Within ML-DFT (r2SCAN), the (100) surface of SrLaRu2O7 (space group Imma) is found to have a workfunction of 4.01 eV.